Estimated by a model fitted to DFT

{"compound": "m-HfO2", "system": "first-neighbour pair formed by the V_Hf defect and N occupying one O site", "method": "estimated HSE06", "binding energy of the neutral pair [eV]": 4.17}
{"compound": "silicon", "system": "substitutional Mg on the Si sublattice paired with a Na interstitial", "method": "ML-estimated HSE06", "binding energy (positive if they attract) (Mg_Si(-1) + Na_i(+1) → Mg_Si–Na_i(0)) [eV]": 0.79}
{"compound": "Al2O3", "system": "interstitial N atom [+1], corundum", "method": "estimated r2SCAN", "migration barrier [eV]": 2.49}
{"compound": "InGaZnO4", "space_group": "P2/m", "system": "complex of nitrogen on the oxygen site and zirconium in place of one zinc atom, an ordered alloy", "method": "surrogate HSE06", "neutral complex dissociation energy [eV]": 2}
{"compound": "wurtzite AlN", "system": "complex of a single Mg atom replacing Al and C at an interstitial site at nearest-neighbour separation", "method": "surrogate HSE06", "remark": "shallow levels aren't counted", "ε(-1/-2) referenced to the valence band edge [eV]": 4.29}
{"compound": "hexagonal La2O3", "system": "first-neighbour pair formed by the Ga_La substitutional defect and an interstitial Cl atom", "method": "ML-HSE06", "pair binding energy (Ga_La(+1) + Cl_i(+2) → Ga_La–Cl_i(+3)) [eV]": 0.79}
{"compound": "wurtzite GaN", "system": "nearest-neighbour pair of Y substituting for Ga and the Ta-on-Ga substitution", "method": "ML-estimated HSE06", "binding energy (attraction positive) for Ta_Ga(+2) + Y_Ga(0) → Ta_Ga–Y_Ga(+2) [eV]": 0.19}
{"compound": "4H-SiC", "space_group": "P63mc", "system": "As substituting for Si paired with substitutional Mg on the Si sublattice", "method": "ML-predicted HSE06", "remark": "shallow levels aren't counted", "+1/0 thermodynamic level (from VBM) [eV]": 0.31}